Input parameters for NbAlMo (F-43m): ML-estimated a lattice parameter = 5.352 ångströms